Machine-learning estimates, not calculations

Task: estimate the surrogate HSE06 result for one Hf atom in place of a host Ga atom and Zn substituting for Ga on neighbouring sites in crystalline InGaZnO4, with Ga and Zn ordered in rows.
Answer: defect-pair binding energy for Hf_Ga(+1) + Zn_Ga(-1) → Hf_Ga–Zn_Ga(0) 0.51 eV